Approximate values from a learned model for known or invented materials (not simulated directly).

| Formula | Symmetry | Functional | Optical constant n at 589 nm |
|---|---|---|---|
| K2CeY2Zr2O10 | No. 139 | ML-r2SCAN shifted to the HSE06 gap | 1.94 |
| RaSrCrAmO6 | No. 15 | ML-r2SCAN+U shifted to the HSE06 gap | 2.50 |
| BaSrSeF2 | No. 99 | ML-r2SCAN shifted to the HSE06 gap | 1.90 |
| NaK2ScBr6 | No. 14 | ML-r2SCAN+rVV10 shifted to the HSE06 gap | 1.81 |